Surrogate-model predictions.

We ran ML-r2SCAN shifted to the HSE06 gap on rhombohedral ordered Ba0.75Sr0.25O [R-3m] and found that its birefringence at 589 nm is 0.0029.